Surrogate-model predictions

- PdGe(111)/cubic La(111) interface: surrogate r2SCAN+rVV10 work of interfacial separation 2.98 J/m²
- LaCuO₃(112̄0)/Pb₂ZrTiO₆(110) [perovskite (100)] interface: surrogate r2SCAN+rVV10 (remark: this method failed a lab check: work of separation) work of interfacial separation 1.7 J/m²
- Pm-3m ZrRu(100) on P4/mmm TaRu(111): surrogate r2SCAN+rVV10 work of interfacial separation 5.47 J/m²
- V₃Ge(110)/Lu(101̄0) interface: surrogate r2SCAN+rVV10 work of interfacial separation 3.62 J/m²